Neural-network predictions for known or invented materials.

[ML-DFT-r2SCAN] TiMn5Sb2 [Immm]: intensity reflection coefficient at 550 nm = 50.0 %